A fitted model's guesses (not simulated directly):

compound; space group; method; plasma frequency along the direction where it is highest [eV]
SrPdC; No. 14; ML-r²SCAN; 2.61